This document contains no calculations or measurements, only machine-learned estimates of what each named method would give. Some random noise has been added.

The estimated HSE06 prediction for the pairwise binding energy of the nearest-neighbour pair of one vanadium atom in an interstitial position and the Ni_Si substitutional defect in SiGe (remark: all defects neutral) is 2.2 eV.
In the case of a complex of an extra Li atom between lattice sites and Mn at an interstitial site at nearest-neighbour separation in SiGe (remark: all defects neutral), the defect-pair binding energy from estimated HSE06 is 0.66 eV.
At the estimated HSE06 level, the pair binding strength (energy by which the neutral pair lies below its separate neutral constituents) for one Se atom in place of a host Si atom immediately neighbouring one Cu atom in place of a host Ge atom in SiGe (F-43m) is about 2.33 eV.
Within estimated HSE06, the pair binding strength (energy by which the neutral pair lies below its separate neutral constituents) for silicon with a single Zr interstitial sitting right next to a single Re atom replacing Si comes to 2.20 eV.
In estimated HSE06, the pairwise binding energy associated with substitutional Ta on the Ge site paired with Al at an interstitial site at nearest-neighbour distance in SiGe, ordered as zinc blende (the real alloy is random) (remark: all defects neutral) is 1.43 eV.
For reference, the estimated HSE06 pair dissociation energy (energy needed to split the neutral pair into isolated neutral defects) for the nearest-neighbour configuration of a single La atom replacing Ge and Na at an interstitial site in SiGe (F-43m) is 1.90 eV.
We report the estimated HSE06 trap binding energy (last interstitial only, all species neutral, positive if trapped) for an extra H atom between lattice sites attached to a vacancy decorated with three S on adjacent substitutional sites in germanium as 2.17 eV.
Modelling Ge (Fd-3m) containing a single Zr interstitial attached to a vacancy with three Sb on neighbouring lattice sites with estimated HSE06, one finds that the capture energy (drop in energy on adding one neutral interstitial to the neutral cluster) is 2.02 eV.
Evaluating the association energy (energy released on pairing, with all species neutral) for a pair of adjacent defects in SiGe, ordered as zinc blende (the real alloy is random) comprising interstitial Au and a single Zr interstitial with estimated HSE06 gives about 1.7 eV.
